Q: What does ML-HSE give for Si on Ga's site in AgZnGaTe3 in Cm (remark: further charges may be stable)?
A: The (0/+) CTL above the VBM is 0.89 eV.

Task: estimate the ML-r²SCAN result for cubic NdNi4Cd in F-43m.
Answer: Drude plasma frequency 3.20 eV

Q: What does ML-r²SCAN+U give for the (100) surface of KZnF3 in Pm-3m (from the bulk band edges)?
A: The E_vac − E_VBM is 6.42 eV.

Task: estimate the ML-r²SCAN result for the (100) facet of monoclinic BeCrP2O7 in P2_1.
Answer: E_vac − E_VBM 5.10 eV